## amorphous Al38Ga38Ta24 oxide
ML-r2SCAN+rVV10 results
remark: a learned potential made the glass
formation energy per atom: -2.71 eV atom⁻¹

## a-NiNbBP (atomic ratio Ni:Nb:B:P = 66:8:15:11)
ML-DFT-r2SCAN results
remark: a learned potential made the glass
formation energy per atom: -0.27 eV atom⁻¹

## melt-quenched amorphous Si–La–Ti–O (27.3 at.% Si, 4.4 at.% La, 2.4 at.% Ti and 65.9 at.% O)
ML-r2SCAN+rVV10 results
remark: a learned potential made the glass
formation energy per atom: -3.10 eV atom⁻¹

## amorphous B28Si30N20H22 at 2.343 g/cm³
ML-r2SCAN+rVV10 results
remark: a learned potential made the glass
formation energy per atom: -0.23 eV atom⁻¹

## melt-quenched amorphous Si–Bi–O–N (32.8 at.% Si, 2.9 at.% Bi, 53.4 at.% O and 10.9 at.% N)
ML-r2SCAN+rVV10 results
remark: a learned potential made the glass
formation energy per atom: -2.50 eV atom⁻¹

## amorphous In22Se13Te65
ML-r2SCAN+rVV10 results
remark: a learned potential made the glass
formation energy per atom: -0.17 eV atom⁻¹

## a-ZrW (atomic ratio Zr:W = 61:39)
ML-DFT-r2SCAN results
remark: a learned potential made the glass
formation energy per atom: 0.24 eV atom⁻¹

## melt-quenched amorphous Hf–Ti–La–O (27.4 at.% Hf, 3.4 at.% Ti, 3 at.% La and 66.2 at.% O)
ML-r2SCAN+rVV10 results
remark: a learned potential made the glass
formation energy per atom: -3.71 eV atom⁻¹

## melt-quenched amorphous Sn–Ga–Ge–O (20.8 at.% Sn, 12 at.% Ga, 2.5 at.% Ge and 64.7 at.% O)
ML-r2SCAN+rVV10 results
remark: a learned potential made the glass
formation energy per atom: -1.81 eV atom⁻¹

## melt-quenched amorphous Hf–Sr–Al–Y–O (22.4 at.% Hf, 9 at.% Sr, 4.1 at.% Al, 1.9 at.% Y and 62.7 at.% O)
ML-r2SCAN+rVV10 results
remark: a learned potential made the glass
formation energy per atom: -3.61 eV atom⁻¹

## melt-quenched amorphous ScTe (atomic ratio Sc:Te = 12:88)
ML-r2SCAN+rVV10 results
remark: a learned potential made the glass
formation energy per atom: -0.12 eV atom⁻¹

## amorphous Zr35Mo48B17
ML-DFT-r2SCAN results
remark: a learned potential made the glass
formation energy per atom: 0.01 eV atom⁻¹

## melt-quenched amorphous Zr–Lu–O (20.5 at.% Zr, 15.4 at.% Lu and 64.1 at.% O)
ML-r2SCAN+rVV10 results
remark: a learned potential made the glass
formation energy per atom: -3.73 eV atom⁻¹

## melt-quenched amorphous NiGeSe (atomic ratio Ni:Ge:Se = 10:16:74)
ML-r2SCAN+rVV10 results
remark: a learned potential made the glass
formation energy per atom: -0.14 eV atom⁻¹

## melt-quenched amorphous Hf–Ge–Zr–O (15 at.% Hf, 10.7 at.% Ge, 7.7 at.% Zr and 66.7 at.% O)
ML-r2SCAN+rVV10 results
remark: a learned potential made the glass
formation energy per atom: -3.06 eV atom⁻¹

## a-FeZrB (atomic ratio Fe:Zr:B = 83:5:12)
ML-DFT-r2SCAN results
remark: a learned potential made the glass
formation energy per atom: 0.06 eV atom⁻¹

## a-CaGaMo (atomic ratio Ca:Ga:Mo = 47:46:7)
ML-DFT-r2SCAN results
remark: a learned potential made the glass
formation energy per atom: -0.15 eV atom⁻¹

## melt-quenched amorphous Pb–Te–O (47.1 at.% Pb, 2 at.% Te and 51 at.% O)
ML-r2SCAN+rVV10 results
remark: a learned potential made the glass
formation energy per atom: -1.23 eV atom⁻¹

## melt-quenched amorphous Zr–Al–O (22.7 at.% Zr, 12.8 at.% Al and 64.5 at.% O)
ML-r2SCAN+rVV10 results
remark: a learned potential made the glass
formation energy per atom: -3.52 eV atom⁻¹

## amorphous Ge53Ga33Te14
ML-r2SCAN+rVV10 results
remark: a learned potential made the glass
formation energy per atom: 0.05 eV atom⁻¹

## amorphous Ge13Si6Se47Te34
ML-r2SCAN+rVV10 results
remark: a learned potential made the glass
formation energy per atom: -0.09 eV atom⁻¹

## melt-quenched amorphous InSbSe (atomic ratio In:Sb:Se = 42:35:23)
ML-r2SCAN+rVV10 results
remark: a learned potential made the glass
formation energy per atom: -0.20 eV atom⁻¹

## melt-quenched amorphous Hf–Si–W–O (11.6 at.% Hf, 10.4 at.% Si, 8.5 at.% W and 69.5 at.% O)
ML-r2SCAN+rVV10 results
remark: a learned potential made the glass
formation energy per atom: -2.94 eV atom⁻¹

## amorphous Zr oxynitride with 20% N
ML-r2SCAN+rVV10 results
remark: a learned potential made the glass
formation energy per atom: -3.23 eV atom⁻¹

## amorphous In82Ge18 oxide
ML-r2SCAN+rVV10 results
remark: a learned potential made the glass
formation energy per atom: -1.78 eV atom⁻¹

## a-CoMoB (atomic ratio Co:Mo:B = 67:6:27)
ML-DFT-r2SCAN results
remark: a learned potential made the glass
formation energy per atom: 0.02 eV atom⁻¹

## amorphous Hf3S88Te9
ML-r2SCAN+rVV10 results
remark: a learned potential made the glass
formation energy per atom: 0.03 eV atom⁻¹

## melt-quenched amorphous Te–O–N (37.5 at.% Te, 37.5 at.% O and 25 at.% N)
ML-r2SCAN+rVV10 results
remark: a learned potential made the glass
formation energy per atom: -0.65 eV atom⁻¹

## amorphous Te55Al35Sr10 oxide
ML-r2SCAN+rVV10 results
remark: a learned potential made the glass
formation energy per atom: -1.95 eV atom⁻¹

## melt-quenched amorphous Al–Sr–O–N (37.4 at.% Al, 8.8 at.% Sr, 31.8 at.% O and 22.1 at.% N)
ML-r2SCAN+rVV10 results
remark: a learned potential made the glass
formation energy per atom: -2.42 eV atom⁻¹

## melt-quenched amorphous CrH (atomic ratio Cr:H = 74:26, 2.583 g/cc)
ML-r2SCAN+rVV10 results
remark: a learned potential made the glass
formation energy per atom: 0.43 eV atom⁻¹

## melt-quenched amorphous Te–Nb–Si–O (21.8 at.% Te, 8 at.% Nb, 2.2 at.% Si and 68 at.% O)
ML-r2SCAN+rVV10 results
remark: a learned potential made the glass
formation energy per atom: -1.70 eV atom⁻¹